Within ML-r2SCAN meta-GGA, rhombohedral YHf3TiRu5 [R3m, #160] is found to have a reflectivity at the dip wavelength of 48.0 %.

monoclinic In4BiTe2 [C2/m, #12] was studied in ML-r2SCAN+rVV10, where its reflectivity at the dip wavelength equals 46.6 %.

Y4RuAl8 [Pmm2] was studied in ML-r2SCAN meta-GGA, where its reflectivity at the dip wavelength equals 48.2 %.

Within ML-r2SCAN+rVV10, orthorhombic Eu2Ag7Pd5Rh [Imm2, #44] is found to have a reflectivity at the dip wavelength of 49.9 %.

trigonal Nb4Ga2HfTe [P-3m1, #164] was studied in ML-r2SCAN meta-GGA, where its reflectivity at the dip wavelength equals 46.8 %.

orthorhombic Sr12Mn12In3Fe2Au9 [Pmm2, #25] was studied in ML-r2SCAN meta-GGA, where its reflectivity at the dip wavelength equals 43.6 %.

Within ML-r2SCAN meta-GGA, cubic TiCoRuGa [F-43m, #216] is found to have a reflectivity at the dip wavelength of 48.7 %.

Within ML-r2SCAN meta-GGA, orthorhombic BaPt2Al5 [Immm, #71] is found to have a reflectivity at the dip wavelength of 46.0 %.

Fe2IrCa [F-43m] was studied in ML-r2SCAN meta-GGA, where its reflectivity at the dip wavelength equals 48.0 %.

Within ML-r2SCAN+rVV10, CaMnBi3 [Pmn21] is found to have a reflectivity at the dip wavelength of 49.2 %.

Within ML-r2SCAN meta-GGA, rhombohedral ZnPt3Al4 [R3, #146] is found to have a reflectivity at the dip wavelength of 43.0 %.

Within ML-r2SCAN+rVV10, cubic Be3SbO [Pm-3m, #221] is found to have a reflectivity at the dip wavelength of 31.4 %.

Within ML-r2SCAN meta-GGA, tetragonal Be4ZnSiC4 [P-4m2, #115] is found to have a reflectivity at the dip wavelength of 13.9 %.

Within ML-r2SCAN+rVV10, Sn6MgP2 [P-62m] is found to have a reflectivity at the dip wavelength of 61.6 %.

monoclinic V4Ru3Pt2 [C2/m, #12] was studied in ML-r2SCAN meta-GGA, where its reflectivity at the dip wavelength equals 62.6 %.

Within ML-r2SCAN meta-GGA, Ti3Rh12Mg [P4/mmm] is found to have a reflectivity at the dip wavelength of 63.8 %.

Y6Pd5Pt [Cmmm] was studied in ML-r2SCAN meta-GGA, where its reflectivity at the dip wavelength equals 25.2 %.

CrAl3Ge3 [R-3] was studied in ML-r2SCAN meta-GGA, where its reflectivity at the dip wavelength equals 52.9 %.

Within ML-r2SCAN meta-GGA, tetragonal CaScSn [P4/nmm, #129] is found to have a reflectivity at the dip wavelength of 40.6 %.

Within ML-r2SCAN+rVV10, monoclinic La4AlTe2S [P2/m, #10] is found to have a reflectivity at the dip wavelength of 23.1 %.

trigonal HfMnAs2 [P-3m1, #164] was studied in ML-r2SCAN meta-GGA, where its reflectivity at the dip wavelength equals 39.4 %.

rhombohedral Sr2PtGa [R3m, #160] was studied in ML-r2SCAN meta-GGA, where its reflectivity at the dip wavelength equals 39.2 %.

tetragonal Sc4Bi2O [I4/mmm, #139] was studied in ML-r2SCAN meta-GGA, where its reflectivity at the dip wavelength equals 29.9 %.

Within ML-r2SCAN meta-GGA, monoclinic V3NiP2 [P21/m, #11] is found to have a reflectivity at the dip wavelength of 48.5 %.

Within ML-r2SCAN meta-GGA, cubic TiPdNi4 [F-43m, #216] is found to have a reflectivity at the dip wavelength of 56.2 %.

Within ML-r2SCAN meta-GGA, Ca5Sn4Ga [P4/mmm] is found to have a reflectivity at the dip wavelength of 40.3 %.

Within ML-r2SCAN meta-GGA, tetragonal SrScAg [P4/nmm, #129] is found to have a reflectivity at the dip wavelength of 41.7 %.

orthorhombic Eu2InFe3 [Fmmm, #69] was studied in ML-r2SCAN meta-GGA, where its reflectivity at the dip wavelength equals 46.3 %.

Within ML-r2SCAN meta-GGA, tetragonal Y2Ni2Rh2Sb3 [I-4m2, #119] is found to have a reflectivity at the dip wavelength of 38.8 %.

Within ML-r2SCAN meta-GGA, orthorhombic LaRuIrBi [Pmmm, #47] is found to have a reflectivity at the dip wavelength of 46.5 %.

tetragonal Hf2TiZn [P4/mmm, #123] was studied in ML-r2SCAN meta-GGA, where its reflectivity at the dip wavelength equals 45.4 %.

LaScAl4 [Fmmm] was studied in ML-r2SCAN meta-GGA, where its reflectivity at the dip wavelength equals 52.4 %.